Surrogate-model predictions

diamond cubic Si, one Pd atom in place of a host Si atom as a nearest neighbour of a single As atom replacing Si by ML-predicted HSE06 (remark: shallow levels aren't counted) => location of ε(+1/0) above the valence band edge 0.55 eV
wurtzite GaN in P63mc, one Ni atom in an interstitial position next to substitutional Si on the Ga site by ML-estimated HSE06 => fixed-charge binding energy for Si_Ga(+1) + Ni_i(+1) → Si_Ga–Ni_i(+2) -0.6 eV
germanium, Ga_Ge substitutional defect immediately neighbouring Sb at a site normally held by Ge by ML-HSE06 => binding energy with the Fermi level at the conduction band's bottom 0.44 eV
4H-SiC, complex of a single Cd atom replacing C and Na substituting for C at nearest-neighbour separation by surrogate HSE06 (remark: shallow levels aren't counted) => transition level for -2/-3 relative to the VBM 2.58 eV
monoclinic HfO2, F_i interstitial beside a Be atom at an interstitial site by surrogate HSE06 (remark: shallow levels aren't counted) => +2/+1 charge-state transition energy above the VBM 0.58 eV
wurtzite AlN in P63mc, one Na atom in an interstitial position directly beside one Mn atom in place of a host Al atom by ML-estimated HSE06 => binding energy (Fermi level at the conduction band's bottom) 0.81 eV
rhombohedral LiTaO$_3$ in No. 161, interstitial vanadium diffusion, charge state +2 by ML-estimated DFT (r2SCAN) => migration barrier 2.26 eV
quartz-type GeO2, C-on-O substitution directly beside a single S atom replacing O by ML-predicted HSE06 (remark: shallow levels aren't counted) => (+2/+1) level measured from the valence band maximum 2.27 eV
diamond (C), Be on the C site paired with a Be atom at an interstitial site by estimated HSE06 => binding energy (attraction positive) for Be_C(-2) + Be_i(+1) → Be_C–Be_i(-1) 3.5 eV
monoclinic ZrO2, Be_Zr-F_O pair by surrogate HSE06 (remark: shallow levels aren't counted) => thermodynamic +2/+1 level above the valence band 0.54 eV
ZnS in F-43m, Ti migration by the interstitial mechanism, zinc-blende, charge 0 by estimated r2SCAN => activation energy for migration 1.2 eV
zinc-blende GaAs, first-neighbour pair formed by substitutional Cu on the Ga site and the Al-on-Ga substitution by surrogate HSE06 (remark: shallow levels aren't counted) => 0/-1 level, VBM-referenced 0.16 eV
α-Al2O3, single Ba atom replacing Al with Ta at a site normally held by Al as its nearest neighbour by estimated HSE06 => neutral binding energy 5.19 eV
β-Ga2O3 in C2/m, nearest-neighbour configuration of substitutional C on the O site and a single Na atom replacing Ga by ML-estimated HSE06 (remark: shallow levels aren't counted) => E_C − ε(-1/-2) 0.36 eV
α-quartz SiO2, C on O's site next to interstitial Cr by ML-HSE06 => pair binding energy at total charge +1 2.77 eV
bixbyite In2O3, 1NN complex of a single Li atom replacing In with an interstitial O atom by ML-HSE06 => binding energy for all-neutral constituents 2.46 eV
zircon (ZrSiO4), La on Zr's site next to Se on O's site by ML-HSE06 => energy gain upon La_Zr(+1) + Se_O(+3) → La_Zr–Se_O(+4) 1.44 eV
rhombohedral LaAlO3, Ag_La-Sc_Al complex by ML-estimated HSE06 (remark: shallow levels aren't counted) => 0/-1 charge-state transition energy above the VBM 0.89 eV
bulk 2H-WS2, Ge on W's site next to Ge on W's site by ML-predicted HSE06 (remark: shallow levels aren't counted) => (0/-1) level measured from the valence band maximum 0.12 eV
rutile TiO2 in P42/mnm, In_Ti-Mg_Ti complex by ML-predicted HSE06 => binding energy (positive if they attract) (Fermi level at the host's own trapped hole's level) 0.45 eV
HfZrO4 in Pc, W on Hf's site next to a vacancy of Hf, an ordered alloy by estimated HSE06 => charge-conserving binding energy for W_Hf(+2) + v_Hf(0) → W_Hf–v_Hf(+2) 0.22 eV
B4 ZnO, carbon atom occupying an oxygen site next to an iron interstitial by ML-HSE06 => fixed-charge binding energy for C_O(-1) + Fe_i(+1) → C_O–Fe_i(0) 1.62 eV
cubic BAs, nearest-neighbor pair of substitutional Ta on the B sublattice and Ga on the B site by ML-HSE06 => energy released by the reaction Ga_B(0) + Ta_B(+1) → Ga_B–Ta_B(+1) 0.07 eV
rutile SnO2, nearest-neighbour pair of one Mn atom in an interstitial position and the V_O defect by ML-HSE06 => energy released by the reaction v_O(0) + Mn_i(0) → v_O–Mn_i(0) 0.96 eV